monoclinic MnScVO5 (space group No. 15), calculated at 300 K | ML-r2SCAN+U | lattice thermal conductivity κ_pure of isotopically pure material: 3.8 W/(m·K)
(111) tetragonal Co13Al11 surface (space group No. 123) | ML-r2SCAN | work function: 4.56 eV